Surrogate-model predictions

With ML-estimated r2SCAN+rVV10, we obtain for a R-3m Bi(01-12)/R-3m PtCoO2(0001) stack a work of interfacial separation of 3.7 J/m².
Calculations on an Al(111)/N-terminated Ta2N(11−21) stack with ML-estimated r2SCAN+rVV10 (remark: this method has passed no lab check, and failed one on pairs that react) yield a work of separation (WoS) of 1.9 J/m².
Calculations on an Im-3m Ta(100)/P4/nmm LaSF(001) stack with ML-estimated r2SCAN+rVV10 (remark: this method failed a lab check: work of separation) yield a work of interfacial separation of 1.8 J/m².
With ML-estimated r2SCAN+rVV10, we obtain for I41/amd YSi2(101) on Fddd TiSi2(111) a work of interfacial separation of 2 J/m².